A machine-learned model estimated all of the following values to approximate the stated functional; they are not calculations or measurements. Some random noise has been added.

Our estimated r2SCAN estimate of the minimum segregation energy (interface minus semiconductor interior, at the most favourable site) for a single F interstitial at an interface site in the ScNi/Si(001) stack (remark: an idealized interface) is about -1.78 eV.
Estimated sequential binding energy (energy with which the preformed neutral cluster holds one further neutral interstitial) for the defect in Ge made by adding Zr at an interstitial site to a complex of one vacancy and two P on adjoining lattice sites (estimated HSE06): 3.1 eV.
In estimated HSE06, the neutral binding energy (referenced to the two isolated neutral defects, positive if pairing is favoured) associated with a defect pair in zinc-blende CdTe with Bi substituting for Cd next to a single Cd vacancy is about 1.8 eV.
This section concerns interstitial Li directly beside Ag occupying one Ge site in germanium, whose pair binding energy (energy of the isolated neutral defects minus that of the neutral pair) in estimated HSE06 is 1.07 eV.
The estimated r2SCAN result for the interface segregation energy (lowest-energy interface site minus semiconductor bulk site) of an extra S atom between lattice sites at the interface of Er5Si3 on SiGe(001) (remark: an idealized interface) is about -6.09 eV.
Modelling Ti at an interstitial site where NiAl meets Si(110) (remark: an idealized interface) with estimated r2SCAN, one finds that the segregation energy (energy change on moving the dopant from inside the semiconductor to its most stable interface site) is -1.5 eV.
The table lists the estimated r2SCAN+rVV10 relaxed separation work for an interface holding a sheet density of 5.8e14 Cl atoms per cm² between Pt(001) and delafossite-type PtCoO2(11-20) (remark: this method has passed no lab check, and failed one on pairs that react) as 1.14 J/m2.
